{"formula": "Ta₂RbN₃", "sg": "Pmma", "case": "interchange of one Rb atom and one Ta atom, charge: 0", "xc": "ML-r2SCAN meta-GGA", "formation energy of a pair of neighbouring anti-site defects [eV]": 6.11}